Surrogate-model predictions

Q: What does ML-predicted HSE06 give for a complex of carbon on the zirconium site and germanium at a zirconium site in Hf0.5Zr0.5O2 in hafnia's polar orthorhombic form, with Hf and Zr in alternate (001) planes?
A: The complex binding energy for total charge -2 is 1.04 eV.

Task: estimate the ML-predicted HSE06 result for the Te_Ge-Te_Ge complex in diamond-cubic Ge (space group Fd-3m).
Answer: binding energy (positive if they attract) (Te_Ge(+2) + Te_Ge(+2) + 2 e⁻ → Te_Ge–Te_Ge(+2)) -0.13 eV

Task: estimate the ML-HSE06 result for vanadium in an interstitial position next to a substitutional Ba impurity in Si.
Answer: E_bind ((Ba(Si)-vanadium(i)) (q = -1) from Ba(Si) (q = -1) + vanadium(i) (q = 0), positive means attraction) 1.62 eV

Q: What does ML-estimated HSE06 give for Be occupying one Hf site and substitutional Ti on the Hf site side by side in polar orthorhombic HfO2?
A: The complex binding energy for total charge -3 is -0.12 eV.

Q: What does ML-predicted HSE06 give for the Al_Si-Nb_Si pair in low quartz (SiO2)?
A: The neutral complex dissociation energy is 4.39 eV.

Q: What does ML-estimated HSE06 give for the nearest-neighbour pair of an empty Ga lattice site and substitutional Si on the Ga site in crystalline InGaZnO4, with Ga and Zn ordered in rows?
A: The neutral-state association energy is 1.98 eV.

Q: What does surrogate HSE06 give for Bi at a site normally held by Si paired with substitutional O on the C site at nearest-neighbour distance in 4H-SiC?
A: The binding energy in the neutral charge state is 2.39 eV.

Task: estimate the ML-estimated HSE06 result for interstitial Ga next to interstitial Li in monoclinic Ga2O3.
Answer: energy gain upon Ga_i(+3) + Li_i(+1) → Ga_i–Li_i(+4) -0.84 eV

Q: What does ML-HSE06 give for the nearest-neighbour configuration of interstitial H and La occupying one Ga site in hexagonal GaN?
A: The neutral complex dissociation energy is 0.66 eV.

Task: estimate the estimated HSE06 result for Ca on Zn's site next to Zr on Zn's site in wurtzite ZnO (space group P63mc).
Answer: binding energy in the neutral charge state 0.11 eV

Task: estimate the ML-predicted HSE06 result for interstitial hydrogen paired with a sodium interstitial in C (space group Fd-3m).
Answer: binding energy (positive if they attract) (between neutral defects) 3.52 eV

Task: estimate the ML-estimated HSE06 result for Mg substituting for Si in the first coordination shell of the Sn-on-Si substitution in β-Si3N4.
Answer: binding energy (attraction positive) for Mg_Si(-1) + Sn_Si(0) → Mg_Si–Sn_Si(-1) 0.04 eV

Task: estimate the ML-HSE06 result for a Si atom occupying an Al site beside Sc at an Al site in θ-Al2O3.
Answer: fixed-charge binding energy for Sc_Al(0) + Si_Al(+1) → Sc_Al–Si_Al(+1) 0.08 eV

Q: What does estimated HSE06 give for the Be_B-K_B pair in bulk hexagonal BN?
A: The binding energy, neutral complex from neutral partners is 1.96 eV.

Q: What does ML-estimated HSE06 give for Sn in place of one Ga atom paired with the In vacancy in CuAu-type InGaAs2 (an ordered alloy)?
A: The binding energy (positive if they attract) (between neutral defects) is 1.03 eV.

Task: estimate the estimated HSE06 result for C at a site normally held by Al paired with a vacancy on the Al sublattice at nearest-neighbour distance in wurtzite AlN.
Answer: binding energy (positive if they attract) (C_Al(+1) + v_Al(-2) → C_Al–v_Al(-1)) 2.22 eV

Q: What does surrogate HSE06 give for Se on the O sublattice immediately neighbouring a single Co interstitial in rhombohedral LaAlO3 (space group R-3c)?
A: The binding energy (positive if they attract) (Se_O(+2) + Co_i(+3) → Se_O–Co_i(+5)) is -0.37 eV.

Task: estimate the ML-HSE06 result for Re substituting for Sn as a nearest neighbour of Sc at a site normally held by Sn in rutile SnO2.
Answer: equilibrium binding energy at the conduction band's bottom 0.73 eV

Task: estimate the estimated HSE06 result for the nearest-neighbour pair of Pd at a site normally held by Si and the O_i defect in zinc-blende SiGe (an ordered alloy).
Answer: equilibrium binding energy at mid-gap 0.35 eV

Task: estimate the estimated HSE06 result for a nearest-neighbor pair of an extra, interstitial sodium atom and chlorine in place of one oxygen atom in monoclinic ZrO2.
Answer: pair binding energy for a Fermi level at mid-gap 0.01 eV

Q: What does ML-predicted HSE06 give for the Zr_W-V_S complex in 2H-WS2 (space group P63/mmc)?
A: The stabilization energy of the pair in Zr_W(-2) + v_S(0) → Zr_W–v_S(-2) is 0.31 eV.

Q: What does ML-predicted HSE06 give for the Si-on-Ga substitution and Ge at a site normally held by Ga on neighbouring sites in zinc-blende GaAs?
A: The defect-pair binding energy for Ge_Ga(+1) + Si_Ga(+1) → Ge_Ga–Si_Ga(+2) is -0.29 eV.